* ZnGa2O4(001) (spinel structure) with a Co(0001) overlayer: ML-r2SCAN+rVV10 with HSE06 band edges electron barrier 1.12 eV
* Ta(110) on Ga2O3(11−20) (corundum structure): ML-r2SCAN+rVV10 with HSE06 band edges electron barrier 0.28 eV
* Mo(110) on LaGaO3(120) (orthorhombic perovskite structure): ML-r2SCAN+rVV10 with HSE06 band edges electron barrier 1.95 eV
* RuAl(110) on Nb2O5(110) (B-type pentoxide structure): ML-r2SCAN+rVV10 with HSE06 band edges electron barrier 0.85 eV
* Sc2Si2O7(110) (thortveitite structure) with an In(101) overlayer: ML-r2SCAN+rVV10 with HSE06 band edges electron barrier 1.63 eV
* Ta3N5(110) (pseudobrookite structure) with a Pt(111) overlayer: ML-r2SCAN+rVV10 with HSE06 band edges electron barrier 0.85 eV
* Sr-terminated SrHfO3(010) (orthorhombic perovskite structure) with a Fe(110) overlayer: ML-r2SCAN+rVV10 with HSE06 band edges electron barrier 1.94 eV
* Cu(111) on YTaO4(−111) (M′-fergusonite structure): ML-r2SCAN+rVV10 with HSE06 band edges electron barrier 1.80 eV
* YTaO4(010) (M′-fergusonite structure) with an Ir(111) overlayer: ML-r2SCAN+rVV10 with HSE06 band edges electron barrier 1.60 eV
* Ta2O5(100) (B-type pentoxide structure) with a Pb(111) overlayer: ML-r2SCAN+rVV10 with HSE06 band edges electron barrier 0.40 eV
* HfO2(101) (tetragonal zirconia structure) with a TiAl(101) overlayer: ML-r2SCAN+rVV10 with HSE06 band edges electron barrier 1.84 eV
* LaPO4(010) (monazite structure) with a CuZn(110) overlayer: ML-r2SCAN+rVV10 with HSE06 band edges electron barrier 3.58 eV
* Li(110) on CaF2(110) (fluorite structure): ML-r2SCAN+rVV10 with HSE06 band edges electron barrier 1.92 eV
* ZnTiO3(0001) (ilmenite structure) with a W(110) overlayer: ML-r2SCAN+rVV10 with HSE06 band edges electron barrier 1.09 eV
* Cu3Au(111) on LiCl(110) (rock salt structure): ML-r2SCAN+rVV10 with HSE06 band edges electron barrier 4.08 eV
* Ni(001) on La2SiO5(100) (X1 oxyorthosilicate structure): ML-r2SCAN+rVV10 with HSE06 band edges electron barrier 2.67 eV